Surrogate-model predictions

- R32 Ni3Se2(11-20) on P42/mnm MgF2(101): ML-estimated r²SCAN+rVV10 (remark: this method failed a lab check: work of separation) work of interfacial separation 0.6 J/m2
- NbC(100) [Fm-3m]/Ti9Se2(010) [Pbam] junction: ML-estimated r²SCAN+rVV10 work of interfacial separation 2.3 J/m2
- Ti3InN(100) [Pm-3m]/Ti2C(110) [Fd-3m] junction: ML-estimated r²SCAN+rVV10 work of interfacial separation 3.9 J/m2
- Ca3WO6(001) [P2_1/c]/LiAlGe(110) [F-43m] junction: ML-estimated r²SCAN+rVV10 work of interfacial separation 1.1 J/m2
- R-3m KTbS2(0001) on F-43m ZnSe(110): ML-estimated r²SCAN+rVV10 work of interfacial separation 0.2 J/m2
- ScB12(111) [Fm-3m]/PbI2(0001) [P6_3mc] [4H polytype] junction: ML-estimated r²SCAN+rVV10 (remark: this method failed a lab check: work of separation) work of interfacial separation 0.3 J/m2
- Cu3Ge(001) [Pmmn]/Ba2ZrS4(001) [I4/mmm] junction: ML-estimated r²SCAN+rVV10 (remark: this method failed a lab check: work of separation) work of interfacial separation 1 J/m2
- TiAl(101) [P4/mmm]/Sr2Nb5O9(001) [P4/mmm] junction: ML-estimated r²SCAN+rVV10 work of interfacial separation 1.8 J/m2
- CaAg(001) [Cmcm]/Ti2C(100) [Fd-3m] junction: ML-estimated r²SCAN+rVV10 work of interfacial separation 1.8 J/m2
- Ho(0001) [P6_3/mmc]/ScNi2(110) [Fd-3m] junction: ML-estimated r²SCAN+rVV10 work of interfacial separation 3.5 J/m2
- Mo3Si(111) [Pm-3n]/ZrGe(001) [Pnma] junction: ML-estimated r²SCAN+rVV10 work of interfacial separation 3.5 J/m2
- Ni3S2(10-11) [R32]/Mg(10-10) [P6_3/mmc] junction: ML-estimated r²SCAN+rVV10 work of interfacial separation 1.4 J/m2
- P6/mmm NdGa2(0001) on P-3m1 MgCl2(0001): ML-estimated r²SCAN+rVV10 (remark: this method failed a lab check: work of separation) work of interfacial separation 0.5 J/m2
- Hf2S(10-12) [P6_3/mmc]/CaBr2(010) [Pnnm] junction: ML-estimated r²SCAN+rVV10 (remark: this method failed a lab check: work of separation) work of interfacial separation 0.8 J/m2
- ZrNi3(0001) [P6_3/mmc]/La2Si2O7(001) [P2_1/c] junction: ML-estimated r²SCAN+rVV10 (remark: this method failed a lab check: work of separation) work of interfacial separation 1.6 J/m2
- Im-3m Li(110) on Ibam V6Si5(010): ML-estimated r²SCAN+rVV10 work of interfacial separation 2.1 J/m2
- PbI2(0001) [P6_3mc] [4H polytype]/BaMoO4(001) [I4_1/a] junction: ML-estimated r²SCAN+rVV10 work of interfacial separation 0.2 J/m2
- V3Sn(110) [Pm-3n]/C(110) [Fd-3m] junction: ML-estimated r²SCAN+rVV10 (remark: this method failed a lab check: work of separation) work of interfacial separation 6 J/m2
- Pm-3m ScRh3(100) on Fm-3m Xe(100): ML-estimated r²SCAN+rVV10 (remark: this method failed a lab check: work of separation) work of interfacial separation 0.3 J/m2
- Fm-3m ScAs(100) on Pnma YCuS2(100): ML-estimated r²SCAN+rVV10 (remark: this method failed a lab check: work of separation) work of interfacial separation 0.8 J/m2
- Cu6Sn5(001) [C2/c]/Rh(110) [Fm-3m] junction: ML-estimated r²SCAN+rVV10 work of interfacial separation 3.8 J/m2
- SnTe(110) [Fm-3m]/Na3As(0001) [P6_3/mmc] junction: ML-estimated r²SCAN+rVV10 work of interfacial separation 0.7 J/m2
- Hf(0001) [P6_3/mmc]/TaB(001) [Cmcm] junction: ML-estimated r²SCAN+rVV10 work of interfacial separation 4.9 J/m2
- AlGaAs2(100) [P-4m2] [zincblende (110)]/Gd2Ti2O7(110) [Fd-3m] junction: ML-estimated r²SCAN+rVV10 work of interfacial separation 0.8 J/m2